To the reader: each result here is what a machine-learned model estimates the named functional would give, not a calculation or measurement. Some random noise has been added.

The pair stabilization energy (energy saved by combining two neutral defects into a neutral complex) that surrogate HSE06 assigns to Au occupying one Ca site next to a single S interstitial in CaF2 (Fm-3m) is 3.0 eV.
With exchange and correlation described by surrogate HSE06, the pair stabilization energy (energy saved by combining two neutral defects into a neutral complex) for a pair of adjacent defects in zinc-blende ZnSe comprising La occupying one Zn site and Pt substituting for Zn is 1.6 eV.
Using surrogate HSE06, we find that the binding energy (separated minus paired, all defects neutral) for one Hf atom in place of a host La atom and the Mg-on-Al substitution in adjacent positions in the rhombohedral LaAlO3 lattice is 4.5 eV.
For a system consisting of the O_i defect and the F interstitial in adjacent positions in the Ge (Fd-3m) lattice, the surrogate HSE06 neutral-pair binding energy is 1.0 eV.
With the surrogate HSE06 functional, the pair binding energy (neutral charge states, negative if unbound) for the 1NN complex of a single In vacancy with a single Co atom replacing Ga in InGaAs2 (P-4m2) works out to about 0.6 eV.
As for Mo(110) bonded to TaN-ended ε-Fe2N-type Ta2N(10-11) with C at 11.3 atoms per nm² in between (remark: this method has passed no lab check, and failed one on pairs that react), the work of separation after relaxation with surrogate r2SCAN+rVV10 comes out at 3.2 J/m².
Surrogate HSE06 interstitial detachment energy (cost of moving the added interstitial far from the cluster, all species neutral) for an extra Mn atom between lattice sites bound to a dopant-vacancy complex of composition Zn4V in silicon: about 1.7 eV.
Using surrogate HSE06, we find that the interstitial detachment energy (cost of moving the added interstitial far from the cluster, all species neutral) for the H_i defect attached to a dopant-vacancy complex of composition Zn4V in Ge (Fd-3m) is 2.4 eV.
The relaxed separation work (lower of the values for leaving the impurity on the film or on the substrate) obtained with surrogate r2SCAN for Pt(111) on B-ended rhenium diboride-type ReB2(0001) with Ti at 13.8 atoms per nm² between them (remark: not checked against measurements) is 6.3 J/m2.
For reference, the surrogate HSE06 binding energy (neutral pair relative to its separate neutral parts, positive if bound) for Ta substituting for Ge and Zr occupying one Si site side by side in SiGe, ordered as zinc blende (the real alloy is random) is about 1.8 eV.
Note on a pair of adjacent defects in zinc-blende GaP comprising interstitial vanadium and Ru on the Ga sublattice: neutral-pair binding energy with surrogate HSE06 is about 1.9 eV.
Note on the nearest-neighbour configuration of substitutional Cu on the Ge site and the Ge vacancy in germanium: defect-pair binding energy (all species neutral, positive for attraction) with surrogate HSE06 is 0.9 eV.
Question: For a pair of adjacent defects in monoclinic ZrO2 comprising P substituting for O and an extra Fe atom between lattice sites, what is the pair dissociation energy (energy needed to split the neutral pair into isolated neutral defects) in surrogate HSE06? Answer: 3.0 eV.
